Surrogate-model predictions

| crystal | method | remark | work of separation W_sep [J/m^2] |
|---|---|---|---|
| Pd(111)–Sb₂O₃(100) interface | ML-predicted r2SCAN+rVV10 | this method failed a lab check: a work of adhesion's change between two substrates | 0.89 |
| cubic YH₂(110) on an orthorhombic NbB(001) substrate | ML-predicted r2SCAN+rVV10 | - | 2.19 |
| B2 HoHg(111) on a hexagonal Ru₇B₃(112̄0) substrate | ML-predicted r2SCAN+rVV10 | - | 3.82 |
| Pnma Ru2Si(001) on Pnnm NiSb2(010) | ML-predicted r2SCAN+rVV10 | - | 2.89 |
| hexagonal LaGa₂(101̄2) on an orthorhombic FeAl₆(100) substrate | ML-predicted r2SCAN+rVV10 | - | 2.01 |
| R-3m PtTe(0001) on P63mc InN(0001)B | ML-predicted r2SCAN+rVV10 | this method failed a lab check: work of separation | 0.94 |
| Ag(001)–NbB(010) interface | ML-predicted r2SCAN+rVV10 | this method has passed no lab check, and failed one on pairs that react | 2.76 |
| orthorhombic HfSi₂(010) on a ζ-Fe2N-type W₂C(101) substrate | ML-predicted r2SCAN+rVV10 | - | 4.89 |
| cubic LaS(100) on a cubic RbH(110) substrate | ML-predicted r2SCAN+rVV10 | this method failed a lab check: work of separation | 0.54 |
| tetragonal CdZnTe₂(100) [zincblende (110)] on a wolframite-type InNbO₄(110) substrate | ML-predicted r2SCAN+rVV10 | - | 0.63 |
| Be(0001)–LaPO₄(001) interface | ML-predicted r2SCAN+rVV10 | this method failed a lab check: a work of adhesion's change between two substrates | 0.66 |
| tetragonal WB(001) on a chalcopyrite-type CuPN₂(101) substrate | ML-predicted r2SCAN+rVV10 | this method failed a lab check: work of separation | 2.51 |